{"formula": "LaSb3Se6", "sg": "Pc", "xc": "ML-r2SCAN and r2SCAN+rVV10", "electronic permittivity": 12}
{"formula": "Sr2ZnTeO6", "sg": "P21/c", "case": "neutral oxygen monovacancy, O-rich", "xc": "ML-r2SCAN", "defect formation energy [eV]": 3.3}